Surrogate-model predictions

ML-HSE06 gives P occupying one O site next to substitutional Ca on the Hf site in baddeleyite-type HfO2 a binding energy for E_F pinned at mid-gap of 0.47 eV.
ML-HSE06 predicts that Mo in place of one Ga atom paired with a Cu interstitial in β-Ga2O3 [C2/m] has a binding energy (positive if they attract) (between neutral defects) of 0.29 eV.